Calculated results with some random noise added

Task: estimate the approximate HSE result for substitutional titanium on the silicon site neighboring antisite silicon on the carbon sublattice in 4H-silicon carbide.
Answer: (0/1−) acceptor level above the valence band 2.51 eV

Q: What does approximate HSE give for Al on Hf's site next to a vacancy of O in HfZrO4 in Pc (an ordered alloy)?
A: The (0/1−) acceptor level below the conduction band is 1.23 eV.

Task: estimate the approximate HSE result for substitutional nitrogen on the oxygen site neighboring substitutional fluorine on the oxygen site in c-indium oxide.
Answer: (4+/3+) transition level above the valence band 0.98 eV

Task: estimate the approximate HSE result for Al on Si's site next to interstitial K in alpha-quartz SiO2 in P3221 (remark: the host may rearrange around Al_Si–K_i(-2); some electrons of Al_Si–K_i(-2) may be the host's own).
Answer: (0/2−) transition level below the conduction band 0.42 eV

Task: estimate the approximate HSE result for Sc on Hf's site next to Ta on Hf's site in HfO2 in Pca21.
Answer: E_bind for Sc_Hf⁰ + Ta_Hf¹⁺ ⇌ (Sc_Hf-Ta_Hf)¹⁺ (isolated defects minus complex) 0.15 eV

Task: estimate the approximate HSE result for C on Al's site next to C on Al's site in α-Al2O3 in R-3c (remark: C_Al–C_Al(-6) may not be converged; the host may rearrange around C_Al(-3)).
Answer: E_bind for C_Al³⁻ + C_Al³⁻ ⇌ (C_Al-C_Al)⁶⁻ (isolated defects minus complex) 2.87 eV

Q: What does approximate HSE give for Ga on Sb's site next to Ga on Sb's site in zinc-blende GaSb in F-43m (remark: Ga_Sb(0) may not be converged)?
A: The E_bind for neutral defects (isolated defects minus complex) is -0.53 eV.

Q: What does approximate HSE give for the oxygen vacancy neighboring substitutional scandium on the zirconium site in monoclinic zirconia?
A: The (1+/0) donor level above the valence band is 3.25 eV.

Task: estimate the approximate HSE result for substitutional lithium on the gallium site neighboring substitutional hafnium on the gallium site in monoclinic gallium oxide.
Answer: E_bind for EF at midgap (isolated defects minus complex) 0.86 eV

Task: estimate the approximate HSE result for B on Ga's site next to F on N's site in wurtzite GaN in P63mc.
Answer: E_bind for B_Ga⁰ + F_N²⁺ ⇌ (B_Ga-F_N)²⁺ (isolated defects minus complex) 1.05 eV

Q: What does approximate HSE give for Sn on Zn's site next to interstitial H in wurtzite ZnO in P63mc?
A: The E_bind for EF at the CBM (isolated defects minus complex) is 0.84 eV.

Task: estimate the approximate r²SCAN result for P migration by the interstitial mechanism in ZnTe in F-43m (zinc-blende, charge -1) (remark: The final single points moved r2SCAN's barrier by -0.15 eV, so it depends on the k-points, or on which electronic state a run finds).
Answer: migration barrier at least along [1 0 -1] 0.6 eV